ML-DFT (r2SCAN) predicts that Sr2Mn2Bi [Immm] has an opaque-surface solar absorptance α_sol of 55.8 %.